Formula; Method; Remark; Density ρ [g/cm3]
amorphous SrN (atomic ratio Sr:N = 33:67); ML-DFT-r2SCAN; a learned potential made the glass; 4.20
amorphous Si68Zr32 oxynitride with 37% N; ML-r2SCAN+rVV10; a learned potential made the glass; 3.61
amorphous Zn–In–Sn–Al–O (15.5 at.% Zn, 15.5 at.% In, 6.3 at.% Sn, 4.6 at.% Al and 58.2 at.% O); ML-r2SCAN+rVV10; a learned potential made the glass; 6.08
amorphous Hf–Zr–Si–O (23.7 at.% Hf, 6 at.% Zr, 3.7 at.% Si and 66.7 at.% O); ML-r2SCAN+rVV10; a learned potential made the glass; 8.01